# Approximate values from a learned model (not simulated directly)

Crystal, Space group, Functional, Static dielectric constant
MoVO5F, "Pc, #7", ML-r2SCAN+U and HSE06, 25
Ga4ScHoO9, "Cm, #8", ML-r²SCAN, 15
CrLi6Cl8, "I4/mmm, #139", ML-r2SCAN+U+rVV10 and HSE06, 10
MgCdSi2Ag4Te4S4, P-1, ML-r²SCAN, 10
NaLiIn2F8, Cmcm, ML-r2SCAN and HSE06, 7
AlPO3Se, "P1, #1", ML-r²SCAN, 5.0
RaGe7N10, "Pc, #7", ML-r2SCANh, 14
CaFeSiO5H, "P212121, #19", ML-r²SCAN, 13
BaCI, "P-3m1, #164", ML-r2SCANh, 7
FeMgBi2O6, "R3, #146", "ML-r2SCAN+U, with HSE06's ε∞", 33
lanthanum orthoborate (LaBO3), "Pnma, #62", ML-r2SCANh, 14
As4P3OsAu2, C2/c, ML-r²SCAN, 25
CoAgBaF6, "P1, #1", ML-r2SCAN+U+rVV10 and HSE06, 10
HgTeO2F2, Cmcm, ML-r²SCAN, 14
diyttrium tricarbonate (Y2(CO3)3), "I213, #199", ML-r²SCAN, 8
GaYBa2S5, "Cmc21, #36", ML-r2SCAN and r2SCAN+rVV10, 12
ZrLi2TeO6, "R3, #146", ML-HSE, 19
Ti2Tl6O6S, "P21/m, #11", ML-r²SCAN, 21
YH2Br, "R-3m, #166", ML-r2SCAN and r2SCAN+rVV10, 10
strontium disulfide (SrS2), "C2, #5", ML-r2SCAN and r2SCAN+rVV10, 9
BaCo2GeO6, Pbcn, ML-r2SCAN+U and HSE06, 10
Ni8Al2HfLa2O16, "P4212, #90", ML-r2SCAN+U and PBEsol+U, 16
HfThGe2C12, "P3m1, #156", ML-r²SCAN, 9
ZrLa2S5, "Pnma, #62", ML-r2SCAN and r2SCAN+rVV10, 20
WSnCr2Na2S8, "Pmna, #53", ML-r2SCANh, 10
ThZr2O6, C2/m, ML-HSE, 18
BaSr2V2O8, R-3m, ML-r²SCAN, 20
Ba8TeMoPt2O18, P21/c, ML-r²SCAN, 20
WMg2SrO6, "R3, #146", ML-HSE, 16
Zr2InN3, "P21/m, #11", ML-r²SCAN, 42
AuNiF5, "P-1, #2", ML-r2SCAN and HSE06, 4.6
Np4AgCsP2S20, "P1, #1", ML-HSEsol, 9